Machine-learning estimates, not calculations

According to ML-estimated r2SCAN+rVV10, tetragonal ZrO$_2$ (001) covered by Mo$_2$GaC (0001) (remark: this method failed a lab check: work of separation) has a work of separation of 2.39 J/m². At the ML-estimated r2SCAN+rVV10 level, W(110) on SnO(001) (litharge structure) (remark: this method failed a lab check: a work of adhesion's change between two substrates) shows a work of separation of 1.71 J/m². According to ML-estimated r2SCAN+rVV10, Fm-3m TiN(100) on Pm-3n Cr3Si(100) has a work of separation of 2.62 J/m². According to ML-estimated r2SCAN+rVV10, Al (111)/Nb$_2$C (0001) (remark: this method has passed no lab check, and failed one on pairs that react) has a work of separation of 3.94 J/m². At the ML-estimated r2SCAN+rVV10 level, tetragonal HfO$_2$ (101) covered by TbAs (100) (remark: this method failed a lab check: work of separation) shows a work of separation of 0.8 J/m². According to ML-estimated r2SCAN+rVV10, Sm$_2$O$_2$S (01-11) covered by hexagonal MoTe$_2$ (0001) has a work of separation of 0.28 J/m². At the ML-estimated r2SCAN+rVV10 level, CuSe$_2$ (101) covered by Pm (0001) shows a work of separation of 3.49 J/m². At the ML-estimated r2SCAN+rVV10 level, Pmc21 AlInN2(110) [wurtzite (10-10)] on R-3m RbNdSe2(10-11) shows a work of separation of 0.74 J/m². At the ML-estimated r2SCAN+rVV10 level, Ba$_2$TiSi$_2$O$_8$ (110) covered by GdNbO$_4$ (110) shows a work of separation of 1.94 J/m². At the ML-estimated r2SCAN+rVV10 level, R-3m PdCoO2(0001) on Fm-3m RbH(110) (remark: this method failed a lab check: work of separation) shows a work of separation of 1.72 J/m². At the ML-estimated r2SCAN+rVV10 level, FeRh (110) covered by Bi$_4$Se$_3$ (0001) shows a work of separation of 1.85 J/m². According to ML-estimated r2SCAN+rVV10, Ir (001)/NiSi (111) (remark: this method has passed no lab check, and failed one on pairs that react) has a work of separation of 4.89 J/m². At the ML-estimated r2SCAN+rVV10 level, Zn (0001)/Sn-terminated SrSnO$_3$ (010) (remark: this method failed a lab check: a work of adhesion's change between two substrates) shows a work of separation of 1.23 J/m². According to ML-estimated r2SCAN+rVV10, SrTiO$_3$ (110) covered by LaRhO$_3$ (001) has a work of separation of 3.09 J/m². At the ML-estimated r2SCAN+rVV10 level, NbB (010) covered by Co$_2$Si (100) shows a work of separation of 6.05 J/m². At the ML-estimated r2SCAN+rVV10 level, Nb (110)/PtCoO$_2$ (11−20) (remark: this method has passed no lab check, and failed one on pairs that react) shows a work of separation of 4.14 J/m². According to ML-estimated r2SCAN+rVV10, Ta$_2$GaC (0001) covered by Zr (0001) has a work of separation of 5.09 J/m². According to ML-estimated r2SCAN+rVV10, Ir (111) covered by PtGe$_2$ (010) has a work of separation of 3.3 J/m². According to ML-estimated r2SCAN+rVV10, Pnma MoO3(100) on P21/c NdSe2(100) has a work of separation of 0.57 J/m². According to ML-estimated r2SCAN+rVV10, K$_2$Pt (110) covered by cubic ZnS (110) has a work of separation of 0.84 J/m². According to ML-estimated r2SCAN+rVV10, TmMg (100) covered by Y$_3$Ge$_4$ (001) has a work of separation of 2.56 J/m². At the ML-estimated r2SCAN+rVV10 level, Sr$_3$SnO (100) covered by NiAs (10-10) shows a work of separation of 1.82 J/m². At the ML-estimated r2SCAN+rVV10 level, Fm-3m DyH2(111) on P21/c Ba2Bi2O5(100) (remark: this method failed a lab check: work of separation) shows a work of separation of 1.21 J/m². At the ML-estimated r2SCAN+rVV10 level, Cmcm TiSi2(010) on P212121 ZnO2H2(001) (remark: this method failed a lab check: work of separation) shows a work of separation of 1.91 J/m². According to ML-estimated r2SCAN+rVV10, P4/mbm V3B2(100) on I4/mcm Hf2Si(211) has a work of separation of 4.61 J/m². According to ML-estimated r2SCAN+rVV10, Ni$_2$B (101) covered by Nb (100) has a work of separation of 4.94 J/m². At the ML-estimated r2SCAN+rVV10 level, Zr (10-10) covered by NiB (010) shows a work of separation of 3.81 J/m². According to ML-estimated r2SCAN+rVV10, VB (111) covered by NbP (101) has a work of separation of 3.98 J/m². At the ML-estimated r2SCAN+rVV10 level, monoclinic Ga$_2$O$_3$ (100) covered by ScSb (100) (remark: this method failed a lab check: work of separation) shows a work of separation of 0.56 J/m². According to ML-estimated r2SCAN+rVV10, Y$_2$GeO$_5$ (10-1) covered by BiF$_3$ (100) has a work of separation of 1.46 J/m². At the ML-estimated r2SCAN+rVV10 level, CaZrO$_3$ (100) covered by CuS$_2$ (110) (remark: this method failed a lab check: work of separation) shows a work of separation of 1.15 J/m². At the ML-estimated r2SCAN+rVV10 level, Hf$_3$AlN (021) covered by Ni$_2$In$_3$ (10-10) shows a work of separation of 3.35 J/m².